Estimated by a model fitted to DFT

Task: estimate the ML-estimated HSE06 result for the As–F complex (As_{O}–F_{i}) in α-aluminum(III) oxide (remark: shallow levels aren't counted).
Answer: transition level above valence band (+2/+1) 2.18 eV

Q: What does ML-predicted HSE06 give for a defect pair of a Sn dopant on a Si site and an interstitial vanadium atom in β-trisilicon tetranitride (space group P63/m) (remark: shallow levels aren't counted)?
A: The transition level above valence band (+2/+1) is 2.1 eV.

Task: estimate the ML-predicted HSE06 result for the In–Pd complex (In_{Si}–Pd_{Si}) in elemental silicon (remark: shallow levels aren't counted).
Answer: transition level above valence band (+1/0) 0.45 eV

Task: estimate the ML-estimated r2SCAN result for Ga migration by the vacancy mechanism in ZrO2 (space group P42/nmc) (tetragonal, on Zr's site, paired with a vacancy of Zr, charge -5).
Answer: migration barrier 2.61 eV

Task: estimate the estimated HSE06 result for the N–Si complex (N_{O}–Si_{O}) in α-quartz silicon(IV) oxide (space group P3221).
Answer: binding energy (positive if they attract) (Fermi level at the conduction band's bottom) -0.87 eV

Q: What does ML-predicted HSE06 give for the vacancy–Cu complex (Va_{O}–Cu_{i}) in monoclinic hafnium(IV) oxide?
A: The binding energy (positive if they attract) (v_O(+2) + Cu_i(+2) → v_O–Cu_i(+4)) is -0.62 eV.

Q: What does estimated HSE06 give for the Nb–Na complex (Nb_{Be}–Na_{i}) in wurtzite beryllium monoxide?
A: The binding energy (positive if they attract) (Nb_Be(-2) + Na_i(-1) → Nb_Be–Na_i(-3)) is 1.98 eV.

Task: estimate the ML-estimated HSE06 result for the Re–Cu complex (Re_{Hf}–Cu_{i}) in zircon-type hafnium(IV) silicate.
Answer: binding energy (positive if they attract) (between neutral defects) 2.59 eV

Q: What does surrogate HSE06 give for the Cd–N complex (Cd_{Y}–N_{i}) in cubic yttrium sesquioxide (space group Ia-3) (remark: shallow levels aren't counted)?
A: The transition level above valence band (-3/-4) is 4.73 eV.

Q: What does estimated r2SCAN give for Pt migration by the interstitial mechanism in CdTe (space group F-43m) (zinc-blende, charge +2)?
A: The migration barrier is 0.83 eV.

Q: What does estimated HSE06 give for the Bi–Ge complex (Bi_{C}–Ge_{Si}) in zinc-blende carborundum?
A: The binding energy (positive if they attract) (Bi_C(0) + Ge_Si(0) → Bi_C–Ge_Si(0)) is -0.07 eV.

Q: What does surrogate HSE06 give for a vacancy of Zr next to interstitial Na in HfZrO4 (space group Pc) (an ordered alloy) (remark: shallow levels aren't counted)?
A: The transition level below conduction band (0/-1) is 4.13 eV.

Task: estimate the estimated HSE06 result for the Sr–Cl complex (Sr_{Ga}–Cl_{i}) in gallium mononitride (remark: shallow levels aren't counted).
Answer: transition level above valence band (0/-1) 2.8 eV

Q: What does ML-predicted HSE06 give for Sc on Ga's site next to Zn on Ga's site in beta-Ga2O3 (space group C2/m)?
A: The binding energy (positive if they attract) (Sc_Ga(0) + Zn_Ga(-1) → Sc_Ga–Zn_Ga(-1)) is 0.06 eV.

Task: estimate the surrogate HSE06 result for the S–Sn complex (S_{O}–Sn_{In}) in c-diindium trioxide (remark: shallow levels aren't counted).
Answer: transition level above valence band (+7/+5) 0.49 eV

Q: What does ML-HSE06 give for a vacancy of S next to interstitial O in zinc-blende ZnS (space group F-43m)?
A: The binding energy (positive if they attract) (v_S(0) + O_i(-2) → v_S–O_i(-2)) is 1.28 eV.